KNb0.75Ta0.25O3/KSbO3 heterojunction, (001) orientation, at the in-plane lattice constant of LaScO3 | an ML model of a dielectric-dependent hybrid+SOC (remark: this method failed a lab check) | ΔEv (KTa0.25Nb0.75O3 relative to KSbO3) 0.3 eV
KTaO3/LaAl0.5In0.5O3 on K0.5Na0.5Ta0.75Nb0.25O3(001) | an ML model of a dielectric-dependent hybrid+SOC (remark: this method failed a lab check) | ΔEv (KTaO3 relative to LaAl0.5In0.5O3) 0.0 eV
KNbO3/Sr0.5Ca0.5Sn0.75Ge0.25O3 heterojunction, (001) orientation, at the in-plane lattice constant of KTa0.25Sb0.75O3 | an ML model of a dielectric-dependent hybrid+SOC (remark: this method failed a lab check) | ΔEv (KNbO3 relative to Sr0.5Ca0.5Sn0.75Ge0.25O3) 0.5 eV
BiLu0.5Sc0.5O3/BaZrO3 heterojunction, (001) orientation, at the in-plane lattice constant of LaGaO3 | an ML model of a dielectric-dependent hybrid+SOC (remark: this method failed a lab check) | ΔEv (BiSc0.5Lu0.5O3 relative to BaZrO3) 1.3 eV
PbHfO3/LaSc0.25Y0.75O3 on LaInO3(001) | an ML model of a dielectric-dependent hybrid+SOC (remark: this method failed a lab check) | ΔEv (PbHfO3 relative to LaSc0.25Y0.75O3) 0.7 eV
NaTaO3/SrHfO3 on La0.5Y0.5LuO3(001) | an ML model of a dielectric-dependent hybrid+SOC (remark: this method failed a lab check) | ΔEv (NaTaO3 relative to SrHfO3) 0.5 eV
β-Al0.25In0.25Ga1.5O3/β-In0.5Al1.5O3 heterojunction, (−201) orientation, at the in-plane lattice constant of β-In0.25La1.75O3 | an ML model of a dielectric-dependent hybrid+SOC (remark: this method failed a lab check) | ΔEv (β-Al0.25In0.25Ga1.5O3 relative to β-Al1.5In0.5O3) 0.3 eV
β-Al0.75In0.5Ga0.75O3/β-Ga1.5Al0.5O3 heterojunction, (010) orientation, at the in-plane lattice constant of β-Al0.5Ga1.5O3 | an ML model of a dielectric-dependent hybrid+SOC (remark: this method failed a lab check) | ΔEv (β-Al0.75In0.5Ga0.75O3 relative to β-Al0.5Ga1.5O3) 0.0 eV
β-Al0.5In0.25Ga1.25O3/β-Ga1.25Al0.75O3 heterojunction, (010) orientation, at the in-plane lattice constant of β-Al0.25In0.25Ga1.5O3 | an ML model of a dielectric-dependent hybrid+SOC (remark: this method failed a lab check) | ΔEv (β-Al0.5In0.25Ga1.25O3 relative to β-Al0.75Ga1.25O3) 0.1 eV
BaSnO3/LaScO3 heterojunction, (001) orientation, at the in-plane lattice constant of PbSnO3 | an ML model of a dielectric-dependent hybrid+SOC (remark: this method failed a lab check) | ΔEv (BaSnO3 relative to LaScO3) -0.6 eV
BaTiO3/PbSnO3 heterojunction, (001) orientation, at the in-plane lattice constant of Ba0.5Pb0.5SnO3 | an ML model of a dielectric-dependent hybrid+SOC (remark: this method failed a lab check) | ΔEv (BaTiO3 relative to PbSnO3) -0.1 eV
Sr0.5Ca0.5TiO3/Sr0.5Ca0.5Zr0.25Sn0.75O3 on SrTiO3(001) | an ML model of a dielectric-dependent hybrid+SOC (remark: this method failed a lab check) | ΔEv (Sr0.5Ca0.5TiO3 relative to Sr0.5Ca0.5Zr0.25Sn0.75O3) 1.0 eV
CaSnO3/SrSn0.75Hf0.25O3 heterojunction, (001) orientation, at the in-plane lattice constant of SrSnO3 | an ML model of a dielectric-dependent hybrid+SOC (remark: this method failed a lab check) | ΔEv (CaSnO3 relative to SrHf0.25Sn0.75O3) -0.1 eV
β-Ga1.75In0.25O3/β-Al0.25In0.5Ga1.25O3 heterojunction, (001) orientation, at the in-plane lattice constant of β-Ga2O3 | an ML model of a dielectric-dependent hybrid+SOC (remark: this method failed a lab check) | ΔEv (β-In0.25Ga1.75O3 relative to β-Al0.25In0.5Ga1.25O3) -0.2 eV
BaTi0.75Hf0.25O3/NaNbO3 heterojunction, (001) orientation, at the in-plane lattice constant of BaHf0.25Ti0.75O3 | an ML model of a dielectric-dependent hybrid+SOC (remark: this method failed a lab check) | ΔEv (BaHf0.25Ti0.75O3 relative to NaNbO3) -0.1 eV
BiSc0.5Al0.5O3/Bi0.5La0.5ScO3 heterojunction, (001) orientation, at the in-plane lattice constant of BiAl0.25Sc0.75O3 | an ML model of a dielectric-dependent hybrid+SOC (remark: this method failed a lab check) | ΔEv (BiAl0.5Sc0.5O3 relative to La0.5Bi0.5ScO3) -0.1 eV